Estimates for ideal, clean interfaces

Fm-3m VH2(110) with a P6_3/mmc Ti2AlC(0001) overlayer by estimated r2SCAN+rVV10 → ideal work of separation 3.77 J/m²
Pm-3m Sr3SnO(100) with a Pnma NiGe(001) overlayer by estimated r2SCAN+rVV10 → ideal work of separation 1.83 J/m²
Fm-3m HoTe(100) with a P6_3/mmc Tc(0001) overlayer by estimated r2SCAN+rVV10 → ideal work of separation 2.33 J/m²
F-43m InP(110) with a Fm-3m PaAs(100) overlayer by estimated r2SCAN+rVV10 (remark: this method failed a lab check: work of separation) → ideal work of separation 1.33 J/m²
Fm-3m HoS(100) on P63/mcm Ti5Si3(10-10) by estimated r2SCAN+rVV10 → ideal work of separation 2.31 J/m²
R-3c GaF3(0001) on P41212 SiO2(101) by estimated r2SCAN+rVV10 → ideal work of separation 2.63 J/m²
Im-3m Na(110) with a R-3 Mo3Te4(10-11) overlayer by estimated r2SCAN+rVV10 → ideal work of separation 1.27 J/m²
Ir(111) on Sn-ended SrSnO3(010) (orthorhombic perovskite structure) by estimated r2SCAN+rVV10 (remark: this method failed a lab check: a work of adhesion's change between two substrates) → ideal work of separation 2.13 J/m²